Estimates from a network trained on simulations for possibly hypothetical materials (not first-principles results):

Calculations on amorphous Ge24Si13S48Se15 with ML-r2SCAN+D3 (remark: a learned potential made the glass) yield a formation energy of -0.4 eV/atom.

With ML-r2SCAN with HSE06's shift, we obtain for amorphous Si39Ge39S22 (remark: a learned potential made the glass; this method failed a lab check) an estimated Tauc gap of 1.0 eV.